Estimates for ideal, clean interfaces

Al(100) on an YP(100) substrate / ML-predicted r²SCAN+rVV10 / W_sep: 1.12 J/m2
MgGeP2(110) on a La2TiO5(001) substrate / ML-predicted r²SCAN+rVV10 / W_sep: 1.5 J/m2
Ta3Al2C(100) on a ScTaO4(010) substrate / ML-predicted r²SCAN+rVV10 (remark: this method failed a lab check: work of separation) / W_sep: 1.86 J/m2
HfRu(100) on a Ge(100) substrate / ML-predicted r²SCAN+rVV10 (remark: this method failed a lab check: work of separation) / W_sep: 3.58 J/m2
P4/mmm PdHg(101) on P42/mnm MgTa2O6(100) / ML-predicted r²SCAN+rVV10 (remark: this method failed a lab check: work of separation) / W_sep: 0.62 J/m2
PbClF(001) on an InGaO3(11-20) substrate / ML-predicted r²SCAN+rVV10 / W_sep: 0.88 J/m2
AgMg(110) on CaZrO3(001) (orthorhombic perovskite structure) / ML-predicted r²SCAN+rVV10 (remark: this method failed a lab check: a work of adhesion's change between two substrates) / W_sep: 1.27 J/m2
Al(111) on a Sr3GaN3(0001) substrate / ML-predicted r²SCAN+rVV10 (remark: this method failed a lab check: work of separation) / W_sep: 1.63 J/m2
Co(0001) on top of ReO3(110) / ML-predicted r²SCAN+rVV10 (remark: this method has passed no lab check, and failed one on pairs that react) / W_sep: 1.49 J/m2
Tc(0001) on a Cu3TaSe4(110) substrate / ML-predicted r²SCAN+rVV10 (remark: this method failed a lab check: work of separation) / W_sep: 1.44 J/m2
Pt2Ge3(100) on a CoGe2(110) substrate / ML-predicted r²SCAN+rVV10 / W_sep: 2.71 J/m2
FeNi(101) on a RbI(110) substrate / ML-predicted r²SCAN+rVV10 (remark: this method failed a lab check: work of separation) / W_sep: 0.49 J/m2
Sm2O2Te(101) on an AlP(111)B substrate / ML-predicted r²SCAN+rVV10 / W_sep: 0.7 J/m2
Ba3As2O8(0001) on a Na3P(10-10) substrate / ML-predicted r²SCAN+rVV10 / W_sep: 0.63 J/m2
I4/mcm W5Si3(101) on P6/mmm ZrB2(0001) / ML-predicted r²SCAN+rVV10 / W_sep: 4.74 J/m2
Cd(0001) on a TiTc(110) substrate / ML-predicted r²SCAN+rVV10 / W_sep: 2.37 J/m2
FeAl3Si2(110) on a RbLaS2(10-14) substrate / ML-predicted r²SCAN+rVV10 (remark: this method failed a lab check: work of separation) / W_sep: 0.82 J/m2
Cr(110) on top of Ti-ended Ti3SiC2(0001) / ML-predicted r²SCAN+rVV10 (remark: this method has passed no lab check, and failed one on pairs that react) / W_sep: 4.24 J/m2
SrPd5(10-10) on a ZrTe5(010) substrate / ML-predicted r²SCAN+rVV10 / W_sep: 1.46 J/m2
Ti3Ge(110) on an Ag3Sn(100) substrate / ML-predicted r²SCAN+rVV10 / W_sep: 2.23 J/m2
HfS2(0001) on a hexagonal ZnS(0001)A [4H polytype] substrate / ML-predicted r²SCAN+rVV10 / W_sep: 0.35 J/m2
Mo3Ge(111) on an A15 W(111) substrate / ML-predicted r²SCAN+rVV10 / W_sep: 6.15 J/m2
Ce(001) on PtCoO2(01−12) (delafossite structure) / ML-predicted r²SCAN+rVV10 (remark: this method has passed no lab check, and failed one on pairs that react) / W_sep: 3.92 J/m2
Co2FeAl(111) on an YTaO4(010) substrate / ML-predicted r²SCAN+rVV10 (remark: this method failed a lab check: work of separation) / W_sep: 1.36 J/m2